Estimates, from a fitted model

# ML-estimated H_V [GPa]; ML-estimated Young's modulus [gigapascals]; ML-estimated average atomic volume [Å³]; ML-estimated point of fusion [K]; ML-estimated heat of formation [eV/atom]
Mg2.98Sc0.02Sb2 0.61 40.2 26 1254 -0.49
Al8GaH9C9 7.2 100 11.3 1059 -0.19
ScLiGe 5.5 130 17.5 1622 -0.77
Tb2Sn2S7 3.37 86 22 1384 -1.4
Tl2S3 0.63 26.1 26 663 -0.24
W0.026Ni0.974 [Fm-3m] 1.49 223 11.0 1667 0.00
FeCrCoMoRh [Fm-3m, No. 225] 4.21 240 13.0 1508 -0.08
GdSi2 4.31 112 18.6 1760 -0.61
Hf0.85Nb0.15Ta4C5 22.5 510 11.2 3865 -0.8
EuGdAgTe3 1.36 50 30 1384 -1.3
SrHfC2 [Pna2_1, No. 33] 8.6 137 17.1 2185 -0.43
Hf3Bi2 2.95 107 23 1842 -0.41
V3O 8.7 244 11.5 1982 -1.1
Co3Se2 [R32, No. 155] 3.22 118 15.0 1259 -0.25
Dy2Sn2S7 3.36 86 22 1386 -1.4
La2HoSbO7 8.8 197 14.3 2278 -3.3
CaMg3Ti4O12 9.9 271 10.3 1919 -3.3
AlFeMnTa 9.7 284 13.5 1745 -0.28
Bi0.85Pd0.15 0.97 34.3 29 569 -0.09
AgAu5 1.31 83 16.9 1232 0.00
Eu3Al5Te12 1.75 38.3 33 1224 -1.0
YbAg13 1.89 80 18.1 1137 -0.08
Cr1.56Ga0.44O3 20.4 273 9.8 2303 -2.4
LaCuPbS3 1.85 68 23 1295 -1.3